Rough figures, taken from calculations and perturbed at random.

Approximate HSE06 E_bind (E_F at midgap, > 0 is attractive) for Si on N's site next to a vacancy of N in beta-Si3N4 (P63/m): 2.23 eV.
If you need the E_bind (neutral defects, > 0 is attractive) for aluminum replacing zirconium paired with titanium replacing hafnium (AlZr–TiHf) in ordered Hf₀.₅Zr₀.₅O₂ (No. 7, alloy with ordered site occupancy), approximate HSE06 gives about 0.17 eV.
Density functional theory with approximate r²SCAN (Ansatz, on VASP's structure) puts the segregation energy ΔE_seg vs. bulk for B_Si at the a-Ti₀.₅₀Si₀.₅₀/Si contact (plane 3, site 2, 4 Si neighbours, sample 10) at -0.2 eV.
When Se substituting for Si in atomic layer 1 of the interface between amorphous Ti₀.₅₀Si₀.₅₀ and Si (site 2, coordinated by 2 Ti and 3 Si, sample 13) is treated with approximate r²SCAN (VASP, unrelaxed, k points: 4), the electron SBH shift is -0.26 eV.
Method: approximate HSE06; property: E_bind (E_F at midgap, > 0 is attractive); structure: F on O's site next to Hf on Al's site in alpha-Al2O3 (R-3c); value: -0.61 eV.
Based on approximate r2SCAN, the solute–vacancy binding energy E_b (E_b > 0 for attraction) for migration of the Si_Au–V_Au pair in fcc gold is estimated at about 0.34 eV.
The approximate r2SCAN result for the conduction band discontinuity ΔE_c (positive if higher in Al₀.₂₅Ga₀.₇₅As) of the Al₀.₂₅Ga₀.₇₅As/GaAs(001) heterojunction is about 0.11 eV.
For Fe substituting for Al or In at the In₀.₅Al₀.₅As/InP(001) interface (1.43 × 10¹⁴ atoms per square centimeter), the relative energy (In site in bulk-like InP vs. main interface site) expected from approximate HSE06 is about 0.07 eV.
For a selenium monovacancy paired with a zinc monovacancy (VSe–VZn) in cubic zinc monoselenide, we find the approximate HSE06 E_bind (E_F at midgap, > 0 is attractive) to be about 2.4 eV.
Within the approximate HSE06 approximation, the E_bind (neutral defects, > 0 is attractive) for nitrogen replacing oxygen paired with an oxygen monovacancy (NO–VO) in bixbyite scandium sesquioxide takes the value about 2.5 eV.
For a film of Sc₂Se₃(001) (Fddd) on SnTe(110) (Fm-3m), approximate r²SCAN+rVV10 with HSE06 band edges gives the valence band discontinuity ΔE_v (positive if higher in Sc₂Se₃) as about -1.0 eV.
The migration energy along [0 0 1] that approximate r2SCAN assigns to germanium hopping between interstitial positions in zircon-type ZrSiO₄ (q=0) is about 0.35 eV.
